These calculated values have been blurred a little, so none is exact.

Turning to a substitutional Na impurity at the Zn site adjacent to a Zn monovacancy in wurtzite ZnO (P6₃mc, #186), the approximate r2SCAN meta-GGA metastable double acceptor level (−1/−2) above E_v amounts to about 0.69 eV.
The approximate HSE06 hybrid DFT result for the E_mig within the (0 0 1) plane of Ta migration by the interstitial mechanism in ZnO (P63mc, wurtzite, charge +3) (remark: In r2SCAN a form with the displaced host atom further from the guest, or the host further rearranged, lies up to 0.6 eV below the lowest compact form; In r2SCAN, at the highest saddle, a mostly filled level lies 0.18 eV above the host's conduction edge, so with that method's gap the defect may not hold this charge there) is about 1.8 eV.
Result for chalcopyrite MgGeP₂(100) grown on monoclinic AlGa₃N₄(010) [wurtzite (11-20)], approximate r2SCAN+rVV10 with HSE06 band edges level, valence band discontinuity ΔE_v (positive if higher in MgGeP₂): 2.6 eV.
Within the approximate r2SCAN+rVV10 with HSE06 band edges approximation, the conduction band discontinuity ΔE_c (positive if higher in ZrO₂) for monoclinic ZrO₂(111̄) grown on monoclinic V₂O₅(001) takes the value 4.3 eV.
Turning to C on Ga's site next to Ge on Ga's site in wurtzite GaN (P63mc), the approximate HSE06 hybrid DFT association energy (energy released on pairing) for neutral defects amounts to 0.52 eV.
Density functional theory with approximate HSE06 hybrid DFT puts the metastable transition level (+4/+3) below E_c for a substitutional Ga impurity at the P site in zinc blende InP (F4̄3m, #216) at 1.53 eV.
When a-ZrO₂ with an AuRe metal gate (remark: a learned potential made the glass) is treated with approximate r2SCAN meta-GGA, the unrelaxed work of separation is 0.7 J m-2.
Modelling a Te monovacancy in zinc blende CdTe (F4̄3m, #216) with approximate HSE06 hybrid DFT, one finds that the transition level (+2/0) below E_c is 0.2 eV.
We consider C diffusing interstitially in Y₂O₃ (Ia3̄, #206, bixbyite, -2 charge state), for which the approximate r2SCAN meta-GGA migration energy barrier along the [0 1 0] direction is 1.03 eV.
Applied to Ga for Si in plane 2 (site 2, with 2 Ge and 2 Si as neighbours) at a contact of amorphous Ti0.50(Si,Ge)0.50 on Si0.5Ge0.5, sample 3, approximate r2SCAN (VASP, relaxed) gives the change in electron Schottky barrier height as about 0.2 eV.
The entry for SrTiO3/Sr0.5Pb0.5Hf0.75Ti0.25O3 on KTaO3(001) records the approximate dielectric-dependent hybrid + spin-orbit coupling valence band discontinuity ΔE_v (positive if higher in SrTiO₃) as -0.39 eV.
This section concerns Ru migration by the vacancy mechanism in Nb (Im-3m, bcc, on Nb's site, paired with a vacancy of Nb), whose binding energy of the solute-vacancy pair (positive when bound) in approximate r2SCAN meta-GGA is about 0.2 eV.
The short answer is that the approximate HSE06 hybrid DFT association energy (energy released on pairing) for neutral defects for a substitutional Ge impurity at the Ga site adjacent to a substitutional P impurity at the N site in wurtzite GaN is about 0.26 eV.
For the association energy (energy released on pairing) for neutral defects of a substitutional Hf impurity at the Al site adjacent to a substitutional Y impurity at the Al site in 2H-AlN, approximate HSE06 hybrid DFT yields about 0.7 eV.
The approximate r2SCAN+rVV10 with HSE06 band edges value of the conduction band discontinuity ΔE_c (positive if higher in GaN) for hexagonal GaN(112̄0) grown on cubic CoAl₂O₄(111) is -2.40 eV.
Applied to a-HfO₂ with a crystalline NbZrN₂ metal gate, with 4.5 O/nm² at the interface (remark: a learned potential made the glass), approximate r2SCAN meta-GGA gives the unrelaxed work of separation as about 4.32 J m-2.
